Machine-learning estimates, not calculations

4H-SiC in P63mc, S on C's site next to Sb on C's site by ML-estimated DFT-HSE06 (remark: shallow levels aren't counted) → (2+/+) charge transition level above the VBM 2.27 eV
monoclinic HfO2 in P21/c, N on O's site next to a vacancy of Hf by ML-DFT-HSE06 → binding energy of the complex for Fermi level at the host's own trapped hole's level (positive = bound) 3.74 eV